Calculated results with some random noise added

- monoclinic HfO2, diffusion of interstitial indium, q = +3: approximate r2SCAN migration barrier (within the (-1 0 2) plane) 2.41 eV